B (space group Pnnm), (100) surface, from the bulk band edges
functional: ML-HSE
valence band maximum below the vacuum level: 5.7 eV

Zn2HfO4 (10-17) surface (space group R-3m, #166), from the bulk band edges
functional: ML-r²SCAN
valence band maximum below the vacuum level: 6.4 eV

Sc2MoO5 (space group P4/m), (001) surface, from the bulk band edges
functional: ML-HSE
valence band maximum below the vacuum level: 5.4 eV

La2TiO5 (110) surface (space group P2_1/c, #14), from the bulk band edges
functional: ML-HSE
valence band maximum below the vacuum level: 6.9 eV

Ba3(BO3)2 (0001) surface (space group R-3c, #167), from the bulk band edges
functional: ML-HSE
valence band maximum below the vacuum level: 5.1 eV

K2PtCl6 (space group Fm-3m), (111) surface, from the bulk band edges
functional: ML-r2SCAN+rVV10
valence band maximum below the vacuum level: 7.0 eV

GdGaO3 (101) surface (space group P-42_1m, #113), from the bulk band edges
functional: ML-r²SCAN
valence band maximum below the vacuum level: 6.5 eV

Ca14Zn7RhF45 (space group I4/mmm), (116) surface, from the bulk band edges
functional: ML-HSE
valence band maximum below the vacuum level: 7.6 eV

InAlO3 (space group R3c), (13-41) surface, from the bulk band edges
functional: ML-r²SCAN
valence band maximum below the vacuum level: 7.4 eV

Cs2RbBi2Ta3O12 (space group Cm), (001) surface, from the bulk band edges
functional: ML-r²SCAN
valence band maximum below the vacuum level: 4.2 eV

CsK4AgP2 (0001) surface (space group P6_3/mmc, #194), from the bulk band edges
functional: ML-r²SCAN
valence band maximum below the vacuum level: 1.7 eV

FrTiBr3 (010) surface (space group P-1, #2), from the bulk band edges
functional: ML-r2SCAN+U+rVV10
valence band maximum below the vacuum level: 3.9 eV

Be(H2AsO2)2 (104) surface (space group P4_12_12, #92), from the bulk band edges
functional: ML-HSE
valence band maximum below the vacuum level: 7.3 eV

CuLuAs2S6 (110) surface (space group P-1, #2), from the bulk band edges
functional: ML-HSE
valence band maximum below the vacuum level: 6.3 eV

Ra2MgWO6 (111) surface (space group Fm-3m, #225), from the bulk band edges
functional: ML-r²SCAN
valence band maximum below the vacuum level: 4.2 eV

RaWO4 (111) surface (space group C2/m, #12), from the bulk band edges
functional: ML-r²SCAN
valence band maximum below the vacuum level: 6.7 eV

Cu2MgSiS4 (space group Pmn21), (010) surface, from the bulk band edges
functional: ML-HSE
valence band maximum below the vacuum level: 5.9 eV

InAl3As4 (space group P-43m), (210) surface, from the bulk band edges
functional: ML-HSE
valence band maximum below the vacuum level: 5.6 eV

CuHg2AlSe4 (100) surface (space group I-4, #82), from the bulk band edges
functional: ML-r²SCAN
valence band maximum below the vacuum level: 5.2 eV

Tl3ZnMn2F9 (0001) surface (space group P-3m1, #164), from the bulk band edges
functional: ML-r2SCAN+U
valence band maximum below the vacuum level: 5.3 eV

Sr2Mn3O8 (10-17) surface (space group R-3m, #166), from the bulk band edges
functional: ML-r²SCAN
valence band maximum below the vacuum level: 5.3 eV

ZnPdS2 (space group P21/c), (10-3) surface, from the bulk band edges
functional: ML-r²SCAN
valence band maximum below the vacuum level: 5.8 eV

CdAs2 (110) surface (space group I4_122, #98), from the bulk band edges
functional: ML-r2SCAN+rVV10
valence band maximum below the vacuum level: 4.4 eV

Cd2OSe (110) surface (space group I-42d, #122), from the bulk band edges
functional: ML-HSE
valence band maximum below the vacuum level: 6.2 eV

Ba3C2O7 (11-1) surface (space group P2_1/c, #14), from the bulk band edges
functional: ML-HSE
valence band maximum below the vacuum level: 5.6 eV

C7H24NNaO5S2 (001) surface (space group P-1, #2), from the bulk band edges
functional: ML-HSE
valence band maximum below the vacuum level: 5.0 eV

K2CrO4 (space group Cmcm), (010) surface, from the bulk band edges
functional: ML-HSE
valence band maximum below the vacuum level: 7.4 eV

CeP2 (space group Cc), (20-1) surface, from the bulk band edges
functional: ML-HSE
valence band maximum below the vacuum level: 4.5 eV

RbPo (001) surface (space group Pbam, #55), from the bulk band edges
functional: ML-r²SCAN
valence band maximum below the vacuum level: 2.7 eV

Cs3Li2Mg3H11 (001) surface (space group P4/nmm, #129), from the bulk band edges
functional: ML-r²SCAN
valence band maximum below the vacuum level: 2.8 eV

B2SeS2 (010) surface (space group Cc, #9), from the bulk band edges
functional: ML-r2SCAN+rVV10
valence band maximum below the vacuum level: 5.7 eV

Sr2Ag2ThS5 (10-1) surface (space group C2/m, #12), from the bulk band edges
functional: ML-HSE
valence band maximum below the vacuum level: 5.6 eV